formula  symmetry  method  plasma frequency [eV]
ordered Ta0.5Nb0.5Co  P4/mmm  ML-r2SCAN meta-GGA  4.48
Mg2MnPd3Te3  Imm2  ML-r2SCAN meta-GGA  2.10
La3Zn8Cu2NiB4  I-42m  ML-r2SCAN meta-GGA  3.00
Ca2Au3Ga4Sn  P-4m2  ML-r2SCAN meta-GGA  5.28
Ca2IrO3  Immm  ML-r2SCAN meta-GGA  3.87
Mg3InGaRh4Au  P4mm  ML-r2SCAN meta-GGA  4.51
La6Mg3Sc2InFe3  P63mc  ML-r2SCAN meta-GGA  1.57
Ta9AlGaNi3  C2/m  ML-r2SCAN meta-GGA  2.45
Sc6Pd2Cu  P-6m2  ML-r2SCAN meta-GGA  2.07
La6Sb3TeMg2  P3m1  ML-r2SCAN+rVV10  1.77
MoRuAuHg  F-43m  ML-r2SCAN meta-GGA  4.40
Ga12P6Ge  R-3  ML-r2SCAN meta-GGA  2.61
BaHf3AuN3  C2/m  ML-r2SCAN+rVV10  2.98
AuPt5Bi  P4/mmm  ML-r2SCAN meta-GGA  5.17
CoRh6Ga  C2/m  ML-r2SCAN meta-GGA  3.24
La4Zr3Bi2P2Se  I4mm  ML-r2SCAN+rVV10  2.87